ML-r²SCAN+rVV10 predicts that Pb(111) on a MgF2(110) (rutile type) substrate (remark: this method failed a lab check) has a separation work of 0.34 J/m2.

ML-r²SCAN+rVV10 predicts that Cd(0001) on a MgO(110) (rock salt type) substrate (remark: this method failed a lab check) has a separation work of 1.11 J/m2.

ML-r²SCAN+rVV10 predicts that V(110) on a NbC(001) (rock salt type) substrate (remark: this method failed a lab check) has a separation work of 4.06 J/m2.

ML-r²SCAN+rVV10 gives Pd(111) on a WO3(010) (monoclinic tungsten trioxide type) substrate (remark: this method failed a lab check) a separation work of 0.63 J/m2.